Machine-learning estimates for real and hypothetical materials (not calculations).

Q: What does ML-r2SCAN give for SrSc2Cu4Ge4 [Immm]?
A: The shear modulus is 66 GPa.

Task: estimate the ML-r2SCAN result for the neutral Zr vacancy (V_Zr) in Zr5S4 [I4/m] (Zr-rich growth conditions).
Answer: defect formation energy 1.2 eV

Task: estimate the ML-PBEsol result for Sr3Te2S [Pm-3m].
Answer: bulk modulus 39 GPa

Q: What does ML-r2SCAN give for Sc3Ni2Si2N3 [I4/mmm]?
A: The resistivity at 300 K is 30 μΩ cm.